Machine-learning estimates, not calculations

Compound  Functional  Remark  Work of separation [J m-2]
cubic CaO(100)/orthorhombic PdF4(100)  estimated r2SCAN+rVV10  -  1.92
orthorhombic LaRh(010)/cubic Fe3O4(100)  estimated r2SCAN+rVV10  -  2.12
orthorhombic FeP2(010)/SiC(110) [F-43m]  estimated r2SCAN+rVV10  -  2.39
Tl(0001) on NbN(001) (rock salt structure)  estimated r2SCAN+rVV10  this method has passed no lab check, and failed one on pairs that react  1.05
P4/nmm CuMnAs(100) on Fm-3m Cu(111)  estimated r2SCAN+rVV10  -  2.61
orthorhombic SiSe2(010)/tetragonal MgSiAs2(101)  estimated r2SCAN+rVV10  -  0.31
CuPd(110)/molybdenum disilicide-structured WSi2(001) stack  estimated r2SCAN+rVV10  this method has passed no lab check, and failed one on pairs that react  4.02
hexagonal NbN(10-11)/trigonal SnS2(0001)  estimated r2SCAN+rVV10  this method failed a lab check: work of separation  2.91
Fm-3m Pb(110) on P63/mmc NiAs(10-10)  estimated r2SCAN+rVV10  -  1.57
hexagonal Ni3N(10-11)/tetragonal NbAs(101)  estimated r2SCAN+rVV10  -  3.54
cubic Ni(111)/cubic KCl(100)  estimated r2SCAN+rVV10  this method failed a lab check: work of separation  0.39
orthorhombic Ni2Si(101)/hexagonal YGa2(0001)  estimated r2SCAN+rVV10  -  3.24
cubic ScAl3(110)/tetragonal V3B2(100)  estimated r2SCAN+rVV10  -  3.97
Fm-3m CoSi2(110) on I-4 Ni3P(100)  estimated r2SCAN+rVV10  -  3.39
Rh(111)/Ca-terminated orthorhombic perovskite-structured CaZrO3(010) stack  estimated r2SCAN+rVV10  this method failed a lab check: a work of adhesion's change between two substrates  1.36
tetragonal Sr2Nb5O9(001)/hexagonal Ti3Al(0001)  estimated r2SCAN+rVV10  -  2.35